Estimates, from a fitted model

ML-estimated elastic constant c11 [gigapascals]
cubic Mn₂.₄₃Fe₀.₄₇Ca₀.₁₁₅₂Mg₀.₀₀₄₈Al₁.₉₈Si₃O₁₂ (Ia3̄d) | 310
CdBrF | 90
HfAg₆B₂S₂O₁₄ | 100
Zr₀.₈Ti₀.₂C₀.₉₄ | 460
Mg₀.₉₈Mn₀.₀₂O₂Li₂ | 230
Pr2In8Co3O18 | 230
EuGe2Ru2 | 180
Ti₂Tl₅ | 90
cubic V₂.₈₉Nb₀.₁₁Si (Pm3̄n) | 260
Er₂Ti₂S₇ | 130
Au₀.₇₈Fe₀.₂₂ | 170
Ga₂Fe | 200
Nb11Te6Se3 | 140
CePd₄Sb₁₂ | 140
K2ZrSnCl10 | 20
NbSF9 | 17